Crystal & Space group & Method & Mean electron mass [electron masses] \\
\hline
lithium selenide Li$_2$Se & Cmcm & ML-r2SCAN & 0.4 \\
HfCd$_2$SiO$_6$ & P2$_1$/c & ML-r2SCAN & 0.3 \\
Bi3CeO6 & R-3 & ML-r2SCAN+U & 1.2 \\
C$_{19}$H$_{15}$BiO$_4$S & P$\bar{1}$ & ML-r2SCAN+rVV10 & 5 \\
HgCd$_3$Sr$_2$Rb$_4$S$_8$ & Pca2$_1$ & ML-r2SCAN+rVV10 & 0.3 \\
KLi2Zn3O2F5 & P-1 & ML-r2SCAN & 0.5 \\
BiYSrBaO$_6$ & P3m1 & ML-r2SCAN & 0.6 \\
SrMoN2 & P21 & ML-r2SCAN & 1.3 \\
BaAc2ZnO5 & C2/m & ML-r2SCAN & 0.7 \\
Ge(SeO3)2 & P-3 & ML-r2SCAN+rVV10 & 0.8 \\
potassium lithium hafnium telluride K$_2$Li$_2$HfTe$_4$ & C2/m & ML-r2SCAN+rVV10 & 0.4 \\
Mg(NO$_3$)$_2$·2H$_2$O & P2$_1$/c & ML-r2SCAN+rVV10 & 7 \\